# Values estimated by a neural network for real and hypothetical materials (not calculations)

ML-r²SCAN gives ScMgAl (P63/mmc, hexagonal) a longitudinal sound speed of 7.20 km/s.
ML-r²SCAN predicts that Sc2Ni2GeS8 (Cmcm, orthorhombic) (at 300 K) has a lattice thermal conductivity (c) of 5.3 W/(m K).
ML-r2SCAN+rVV10 gives Pb19H16O (P41212, tetragonal) a density of 9.3 g/cm³.
ML-r²SCAN gives Y6CN2 (C2/m, monoclinic) a sunlight absorbed by an opaque piece of 57.9 %.
ML-r2SCAN+rVV10 gives amorphous B74La26 oxide (remark: a learned potential made the glass) a mean coordination of the cations of 4.44.
ML-r²SCAN predicts that Hf5MgIn4 (P4/mmm, tetragonal) has a sunlight absorbed by an opaque piece of 44.6 %.
ML-r2SCAN+rVV10 predicts that Au(111) on AlN(10−10) (wurtzite structure) has a spacing of 2.26 Å.
ML-r²SCAN gives Ti4Zn2InNi6 (P1, triclinic) a rms Fermi velocity of 2.01 ×10⁵ m/s.
ML-r2SCAN+rVV10 gives Y4In2Se9 (P6122, hexagonal) a hole mass (in the ab plane) of 1.71 m_e.
ML-r²SCAN gives LaPtZr2 (Cmcm, orthorhombic) a lowest plasmon of 12.9 eV.
ML-r²SCAN predicts that LaCu3Sn2 (Cmmm) has an interband ε2 (0.5 eV) of 42.6.
ML-r2SCAN+rVV10 predicts that half-Heusler CePtBi has a vibrational free energy (298 K) of -64 meV/atom.